Neural-network predictions for materials that may not exist (not calculations)

compound & space group & functional & cohesive energy per atom [eV/atom] \\
\hline
FeTi2O4 & C2/m & ML-r2SCAN & 6.27 \\